rhombohedral beryllium gallium aluminum oxide BeGaAlO4(21-34) surface (R-3) by an ML model of the study of adsorption in HSE06+D4 (starting from r2SCAN's structures) → adsorption energy of hydrogen from HSE06 with the D4 dispersion correction 0.02 eV
amorphous Hf78Li17Ti5 oxide by ML-r2SCAN+rVV10 (remark: a learned potential made the glass) → volumetric mass density 8.59 g/cm^3